Learned estimates of DFT results for possibly hypothetical materials (not simulated directly).

Task: estimate the ML-DFT-r2SCAN result for the (001) surface of Hg2TiO4 [P4122].
Answer: surface energy 0.63 J/m²

Task: estimate the ML-r2SCAN+rVV10 with HSE06 band edges result for P-6m2 TaN(10-10) on R-3m SrCN2(01-12) (remark: this method failed a lab check).
Answer: n-type Schottky barrier height 2.65 eV

Task: estimate the ML-DFT-r2SCAN result for amorphous MgO/Al2O3-doped HfO2 (18 mol% MgO and 5.8 mol% Al2O3) (remark: a learned potential made the glass).
Answer: ε(0) 17.1

Q: What does ML-DFT-r2SCAN give for Ti5AlV2Si4N13 [C222]?
A: The predicted Eg is 0.00 eV.

Q: What does ML-r2SCAN+U+rVV10 give for CuH4MnAsO4·H2O [Pnma]?
A: The predicted Eg is 1.86 eV.

Task: estimate the ML-DFT-r2SCAN result for the (331) surface of Hf2RePt [Fm-3m].
Answer: surface energy 2.24 J/m²

Task: estimate the ML-DFT-r2SCAN result for Pt3Pd4In8 [Pm-3m].
Answer: rigidity modulus 28.6 GPa

Task: estimate the ML-DFT-r2SCAN result for Zr6VRh5 [Immm].
Answer: formation energy from the elements -0.68 eV per atom

Q: What does ML-DFT-r2SCAN give for SrInMg6(1 0 2) surface [P4/mmm]?
A: The WF is 3.44 eV.

Task: estimate the ML-DFT-r2SCAN result for Y2AlHfN4H [I4/mcm].
Answer: incompressibility 182 GPa

Task: estimate the ML-r2SCAN+rVV10 with HSE06 band edges result for Pd(111) on Al2SiO5(101) (andalusite structure).
Answer: n-type Schottky barrier height 3.46 eV

Task: estimate the ML-r2SCAN+rVV10 result for Ca4SbBr5 [C2/m].
Answer: static dielectric constant κ 8.3

Task: estimate the ML-r2SCAN+rVV10 result for CsCuUSe3 [R3].
Answer: effective mass of electrons 4.5 m_e

Q: What does ML-r2SCAN+rVV10 give for BaPt4CrGe(0 2 1) surface [Cmmm]?
A: The WF is 3.43 eV.

Task: estimate the ML-r2SCAN and r2SCAN+rVV10 result for Ca2CdZn2Se5 [Imm2].
Answer: high-frequency dielectric constant 5.53

Task: estimate the ML-DFT-r2SCAN result for Li2FeGe3O12 [R-3m].
Answer: formation energy from the elements -1.42 eV per atom

Task: estimate the ML-r2SCAN+rVV10 result for Rb2MoSe4(1 2 1) surface [Pnma].
Answer: E_vac − E_VBM 5.11 eV

Q: What does ML-DFT-r2SCAN give for CuAl2YTi2S8 [Cm] (remark: without LO-TO splitting)?
A: The top zone-centre optical mode is 449 cm^-1.

Q: What does ML-DFT-r2SCAN give for Sc6MnCrSn6Ru4 [P-62m]?
A: The formation energy from the elements is -0.54 eV per atom.

Q: What does ML-DFT-r2SCAN give for CsMgGaF6(0 0 1) surface [Imma] (from the bulk band edges)?
A: The E_vac − E_VBM is 8.18 eV.

Task: estimate the ML-r2SCAN+rVV10, from the Fermi surface result for Sr3RhZn2 [Pnma].
Answer: average unscreened plasma frequency 2.15 eV

Task: estimate the ML-DFT-r2SCAN result for Y11Mn12C18 [I-43m].
Answer: incompressibility 136 GPa

Task: estimate the ML-DFT-r2SCAN result for a titanium aluminide/InAlP2(001) stack.
Answer: interfacial energy γ 0.06 J/m²

Task: estimate the ML-r2SCAN+D3 result for the (001) surface of PbSbF7 [P21/c].
Answer: surface energy 0.23 J/m²